Task: estimate the ML-r2SCAN with HSE06 band edges result for a fluorine atom occupying an oxygen lattice site (F_O) in Ca5O6Sr (C2/m) (under the most favorable growth conditions for the defect) (remark: further charges may be stable).
Answer: defect formation energy with EF halfway between the VBM and CBM -0.89 eV

Task: estimate the ML model of the study of a defect (r2SCAN+rVV10, against HSE06's band edges) result for a lithium atom occupying a zinc lattice site (Li_Zn) in STe2Zn3 (P3m1) (remark: further charges may be stable).
Answer: defect formation energy for a midgap Fermi level, minimized over the allowed atomic chemical potentials -0.25 eV

Q: What does ML-r2SCAN+rVV10 with HSE06 band edges give for a fluorine atom occupying a selenium lattice site (F_Se) in CdS4SeZn4 (Imm2) (under the most favorable growth conditions for the defect) (remark: further charges may be stable)?
A: The defect formation energy with EF halfway between the VBM and CBM is 0.91 eV.

Task: estimate the ML-r2SCAN with HSE06 band edges result for a cadmium-on-mercury antisite defect (Cd_Hg) in Cd7HgO8 (P3m1) (under the most favorable growth conditions for the defect) (remark: further charges may be stable).
Answer: defect formation energy with EF halfway between the VBM and CBM -0.13 eV

Task: estimate the ML-r2SCAN with HSE06 band edges result for a tantalum-on-gallium antisite defect (Ta_Ga) in GaO4Ta (P2/c) (under the most favorable growth conditions for the defect) (remark: further charges may be stable).
Answer: defect formation energy with EF halfway between the VBM and CBM -2.08 eV

Task: estimate the ML-r2SCAN with HSE06 band edges result for a beryllium atom occupying a boron lattice site (Be_B) in beta-B4O7Sn (under the most favorable growth conditions for the defect) (remark: further charges may be stable).
Answer: defect formation energy with EF halfway between the VBM and CBM -0.32 eV

Task: estimate the ML-r2SCAN+rVV10 with HSE06 band edges result for an antimony-site vacancy (V_Sb) in Al5PSb4 (P21) (under the most favorable growth conditions for the defect) (remark: further charges may be stable).
Answer: defect formation energy with EF halfway between the VBM and CBM 2.90 eV

Q: What does ML-r2SCAN with HSE06 band edges give for an antimony atom occupying a selenium lattice site (Sb_Se) in cubic FeSe2 (under the most favorable growth conditions for the defect) (remark: further charges may be stable)?
A: The defect formation energy with EF halfway between the VBM and CBM is 1.92 eV.

Task: estimate the ML-r2SCAN+rVV10 with HSE06 band edges result for a gallium atom occupying a magnesium lattice site (Ga_Mg) in CdMgTe2 (Cm) (under the most favorable growth conditions for the defect) (remark: further charges may be stable).
Answer: defect formation energy with EF halfway between the VBM and CBM 0.32 eV

Q: What does ML-r2SCAN with HSE06 band edges give for interstitial Ir in Mg2C (Fm-3m) (in the growth that favours it most) (remark: further charges may be stable)?
A: The defect formation energy with EF halfway between the VBM and CBM is 5.24 eV.

Q: What does ML-r2SCAN with HSE06 band edges give for a vanadium-on-yttrium antisite defect in O4VY (C2/c) (under the most favorable growth conditions for the defect) (remark: further charges may be stable)?
A: The defect formation energy with EF halfway between the VBM and CBM is 1.33 eV.

Q: What does ML-r2SCAN+rVV10 with HSE06 band edges give for a tin-site vacancy (V_Sn) in Al2Hf2S13Sn2Sr2 (P21/m) (under the most favorable growth conditions for the defect) (remark: further charges may be stable)?
A: The defect formation energy with EF halfway between the VBM and CBM is 1.97 eV.

Task: estimate the ML-r2SCAN with HSE06 band edges result for a tellurium atom occupying a nitrogen lattice site (Te_N) in Mg2N3Nb (C2/c) (under the most favorable growth conditions for the defect) (remark: further charges may be stable).
Answer: defect formation energy with EF halfway between the VBM and CBM 3.62 eV

Q: What does ML-r2SCAN with HSE06 band edges give for a germanium-on-indium antisite defect (Ge_In) in Ge2In2O7 (P21/c) (under the most favorable growth conditions for the defect) (remark: further charges may be stable)?
A: The defect formation energy with EF halfway between the VBM and CBM is -0.05 eV.

Q: What does ML-r2SCAN with HSE06 band edges give for a thallium-on-strontium antisite defect (Tl_Sr) in O12P4SrTl2 (I-4) (under the most favorable growth conditions for the defect) (remark: further charges may be stable)?
A: The defect formation energy with EF halfway between the VBM and CBM is -0.36 eV.

Q: What does ML-r2SCAN+rVV10 with HSE06 band edges give for Te on Cd's site in Cd16TeS12O3 (P1) (in the growth that favours it most) (remark: further charges may be stable)?
A: The defect formation energy with EF halfway between the VBM and CBM is 2.02 eV.

Q: What does ML-r2SCAN+rVV10 with HSE06 band edges give for an oxygen atom occupying a phosphorus lattice site (O_P) in AlGa7P8 (F-43m) (under the most favorable growth conditions for the defect) (remark: further charges may be stable)?
A: The defect formation energy with EF halfway between the VBM and CBM is 3.51 eV.

Task: estimate the ML-r2SCAN with HSE06 band edges result for interstitial Al in Mg2AlSbN4 (P-1) (in the growth that favours it most) (remark: further charges may be stable).
Answer: defect formation energy with EF halfway between the VBM and CBM 5.04 eV

Task: estimate the ML-r2SCAN with HSE06 band edges result for a chlorine atom occupying an oxygen lattice site (Cl_O) in O2Pb (I41/amd) (under the most favorable growth conditions for the defect) (remark: further charges may be stable).
Answer: defect formation energy with EF halfway between the VBM and CBM 0.63 eV

Task: estimate the ML-r2SCAN with HSE06 band edges result for Mg on Tb's site in TbBi2O4Br (P4/mmm) (in the growth that favours it most) (remark: further charges may be stable).
Answer: defect formation energy with EF halfway between the VBM and CBM 1.51 eV

Task: estimate the ML-r2SCAN+rVV10 with HSE06 band edges result for a hydrogen atom occupying a tellurium lattice site (H_Te) in Ga2S2Te (Cc) (under the most favorable growth conditions for the defect) (remark: further charges may be stable).
Answer: defect formation energy with EF halfway between the VBM and CBM 1.65 eV

Q: What does an ML model of the study of a defect (r2SCAN+rVV10, against HSE06's band edges) give for interstitial Ag in Ag2In2Se3S (C2) (remark: further charges may be stable)?
A: The defect formation energy for a midgap Fermi level, minimized over the allowed atomic chemical potentials is 0.64 eV.

Q: What does an ML model of the study of a defect (r2SCAN+rVV10, against HSE06's band edges) give for interstitial H in CoAuS2 (P63/mmc) (remark: further charges may be stable)?
A: The defect formation energy for a midgap Fermi level, minimized over the allowed atomic chemical potentials is 1.79 eV.

Q: What does ML-r2SCAN+rVV10 with HSE06 band edges give for a chlorine atom occupying a sulfur lattice site (Cl_S) in AgAuS3Te (P21/m) (under the most favorable growth conditions for the defect) (remark: further charges may be stable)?
A: The defect formation energy with EF halfway between the VBM and CBM is 1.18 eV.

Task: estimate the ML-r2SCAN with HSE06 band edges result for a scandium atom occupying an yttrium lattice site (Sc_Y) in FOY (P21/c) (under the most favorable growth conditions for the defect) (remark: further charges may be stable).
Answer: defect formation energy with EF halfway between the VBM and CBM 0.44 eV

Task: estimate the ML model of the study of a defect (r2SCAN, against HSE06's band edges) result for interstitial aluminum (Al_i) in Mg4Nb2O9 (P-3c1) (remark: further charges may be stable).
Answer: defect formation energy for a midgap Fermi level, minimized over the allowed atomic chemical potentials -0.88 eV

Q: What does ML-r2SCAN with HSE06 band edges give for interstitial hafnium (Hf_i) in Ba2HfO4 (P21/c) (under the most favorable growth conditions for the defect) (remark: further charges may be stable)?
A: The defect formation energy with EF halfway between the VBM and CBM is -0.07 eV.

Task: estimate the ML-r2SCAN with HSE06 band edges result for F on O's site in CaBi2O4 (C2/m) (in the growth that favours it most) (remark: further charges may be stable).
Answer: defect formation energy with EF halfway between the VBM and CBM -0.32 eV

Task: estimate the ML-r2SCAN+rVV10 with HSE06 band edges result for a dysprosium atom occupying a strontium lattice site (Dy_Sr) in In2P4Sr3 (Pnnm) (under the most favorable growth conditions for the defect) (remark: further charges may be stable).
Answer: defect formation energy with EF halfway between the VBM and CBM 0.54 eV

Q: What does ML-r2SCAN+rVV10 with HSE06 band edges give for an arsenic-site vacancy (V_As) in AsIn5P4 (R3m) (under the most favorable growth conditions for the defect) (remark: further charges may be stable)?
A: The defect formation energy with EF halfway between the VBM and CBM is 1.77 eV.

Task: estimate the ML-r2SCAN with HSE06 band edges result for a nickel atom occupying a bismuth lattice site (Ni_Bi) in Al4Bi2O9 (Pbam) (under the most favorable growth conditions for the defect) (remark: further charges may be stable).
Answer: defect formation energy with EF halfway between the VBM and CBM 1.63 eV

Task: estimate the ML-r2SCAN+rVV10 with HSE06 band edges result for interstitial Rb in Rb4WS5 (P21) (in the growth that favours it most) (remark: further charges may be stable).
Answer: defect formation energy with EF halfway between the VBM and CBM 0.48 eV